{"formula": "Ga0.5625In0.4375As/In0.625Al0.375As0.4375P0.5625 heterojunction, (001) orientation, at the in-plane lattice constant of InP", "xc": "ML-HSE06 with spin–orbit coupling", "remark": "this method failed a lab check", "valence band offset (In0.4375Ga0.5625As relative to In0.625Al0.375As0.4375P0.5625) [eV]": 0.4}
{"formula": "In0.4375Ga0.5625As0.0625P0.9375/MgSe0.125S0.875 heterojunction, (110) orientation, at the in-plane lattice constant of MgS", "xc": "ML-HSE06 with spin–orbit coupling", "remark": "this method failed a lab check", "valence band offset (In0.4375Ga0.5625As0.0625P0.9375 relative to MgS0.875Se0.125) [eV]": 2.0}
{"formula": "In0.25Ga0.75As0.6875Sb0.3125/Mg0.3125Hg0.6875S heterojunction, (001) orientation, at the in-plane lattice constant of GaSb", "xc": "ML-HSE06 with spin–orbit coupling", "remark": "this method failed a lab check", "valence band offset (In0.25Ga0.75As0.6875Sb0.3125 relative to Hg0.6875Mg0.3125S) [eV]": 1.1}
{"formula": "In0.5Ga0.5P/Zn0.8125Mg0.1875Se on InP(001)", "xc": "ML-HSE06 with spin–orbit coupling", "remark": "this method failed a lab check", "valence band offset (In0.5Ga0.5P relative to Zn0.8125Mg0.1875Se) [eV]": 0.6}
{"formula": "Al0.25Ga0.75As0.625Sb0.375/In0.4375Al0.1875Ga0.375As heterojunction, (001) orientation, at the in-plane lattice constant of InP", "xc": "ML-HSE06 with spin–orbit coupling", "remark": "this method failed a lab check", "valence band offset (Al0.25Ga0.75As0.625Sb0.375 relative to In0.4375Al0.1875Ga0.375As) [eV]": 0.3}
{"formula": "AlAs/Al0.25Ga0.75As0.625Sb0.375 on Ge(110)", "xc": "ML-HSE06 with spin–orbit coupling", "remark": "this method failed a lab check", "valence band offset (AlAs relative to Al0.25Ga0.75As0.625Sb0.375) [eV]": -1.1}
{"formula": "InAs0.0625P0.9375/In0.5Al0.125Ga0.375As on InP(110)", "xc": "ML-HSE06 with spin–orbit coupling", "remark": "this method failed a lab check", "valence band offset (InAs0.0625P0.9375 relative to In0.5Al0.125Ga0.375As) [eV]": -0.3}
{"formula": "In0.3125Al0.6875N/Al0.5Ga0.5N on GaN(10−10)", "xc": "ML-HSE06 with spin–orbit coupling", "remark": "this method failed a lab check", "valence band offset (In0.3125Al0.6875N relative to Al0.5Ga0.5N) [eV]": 0.2}
{"formula": "Si0.21875Ge0.78125/Si0.09375Ge0.90625 on GaAs(110)", "xc": "ML-HSE06 with spin–orbit coupling", "remark": "this method failed a lab check", "valence band offset (Si0.21875Ge0.78125 relative to Si0.09375Ge0.90625) [eV]": -0.1}
{"formula": "Ge0.9375Si0.0625/Ge0.6875Si0.3125 heterojunction, (110) orientation, at the in-plane lattice constant of Si", "xc": "ML-HSE06 with spin–orbit coupling", "remark": "this method failed a lab check", "valence band offset (Si0.0625Ge0.9375 relative to Si0.3125Ge0.6875) [eV]": 0.3}
{"formula": "Ga0.9375In0.0625As/AlP0.875As0.125 heterojunction, (001) orientation, at the in-plane lattice constant of GaAs", "xc": "ML-HSE06 with spin–orbit coupling", "remark": "this method failed a lab check", "valence band offset (In0.0625Ga0.9375As relative to AlAs0.125P0.875) [eV]": 0.9}
{"formula": "In0.0625Al0.6875Ga0.25Sb/In0.4375Al0.5625P0.625Sb0.375 on InP(001)", "xc": "ML-HSE06 with spin–orbit coupling", "remark": "this method failed a lab check", "valence band offset (In0.0625Al0.6875Ga0.25Sb relative to In0.4375Al0.5625P0.625Sb0.375) [eV]": 0.6}